Estimated by a model fitted to DFT

surrogate r2SCAN+rVV10 run on HfW2(100) [Fd-3m] on a lead iodide (0001) [P63mc] substrate (remark: this method failed a lab check: work of separation) finished: work of separation (WoS) = 1.19 J/m²